amorphous AlGaPbOx (Al:Ga:Pb = 66:20:14) by ML-r²SCAN+rVV10 (remark: a learned potential made the glass) -> formation energy -2.77 eV/atom
LiYCdBr6 [P312] by ML-r²SCAN+rVV10 -> mean electron mass 0.65 m_e
Ba6Sr4Sc5W5O30 [P2/c] by ML-r²SCAN+U (remark: without LO-TO splitting) -> top optical phonon 846 cm-1
Sr4Zr8Si3H3N6(010) [Cmcm] by ML-DFT (r2SCAN) -> work function 2.06 eV
2L-SnH by ML-r²SCAN+rVV10 (remark: this method failed a lab check) -> work of separation 0.279 J/m²
amorphous As26Si70S4 by ML-r²SCAN+rVV10 (remark: a learned potential made the glass) -> Young's modulus 76 GPa
nickel(111) contact to tungsten diselenide monolayer by ML-r²SCAN+rVV10 with HSE06 band edges (remark: this method failed a lab check) -> electron barrier 0.83 eV
Ca0.5Pb0.5Zr0.5Ge0.5O3/sodium antimonate interface grown on PbTiO3(001) by an ML model of a dielectric-dependent hybrid + SOC (remark: this method failed a lab check) -> electron barrier from the first layer into the second -3.06 eV
nickel titanate [Fmm2] by ML-r²SCAN+U and HSE06 -> electronic permittivity 5.21
Ru in Ta at 450 K by ML-DFT (r2SCAN) -> free energy of segregation to grain boundaries -0.46 eV
KSrNb2O6F [Immm] by ML-DFT (r2SCAN) -> static permittivity 29.6
amorphous Si–Te–S (7 at.% Si, 10 at.% Te and 83 at.% S) by ML-r²SCAN+D3 (remark: a learned potential made the glass) -> predicted gap without tail states 1.97 eV